A fitted model's guesses:

| Compound | Functional | Volumetric mass density [g/cm^3] |
|---|---|---|
| non-crystalline AlSrTiSnOx (Al:Sr:Ti:Sn = 45:22:17:16) | an ML model of a learned potential | 3.84 |
| non-crystalline Si–Sb–Te (31 at.% Si, 6 at.% Sb and 63 at.% Te) | an ML model of a learned potential | 4.40 |
| non-crystalline Al-Si-Y-O-N (cation ratio Al:Si:Y = 45:45:10, N/(N+O) = 0.13) | an ML model of a learned potential | 2.94 |
| amorphous Al47As38Ta15 oxide | an ML model of a learned potential | 3.96 |
| non-crystalline AlTaLaSiOx (Al:Ta:La:Si = 44:22:20:14) | an ML model of a learned potential | 4.95 |
| non-crystalline LaTiGaOx (La:Ti:Ga = 63:21:16) | an ML model of a learned potential | 5.51 |
| non-crystalline Ge–As–Sb–Te–Se (35 at.% Ge, 5 at.% As, 8 at.% Sb, 16 at.% Te and 36 at.% Se) | an ML model of a learned potential | 4.91 |
| non-crystalline SrGeYOx (Sr:Ge:Y = 49:42:9) | an ML model of a learned potential | 4.27 |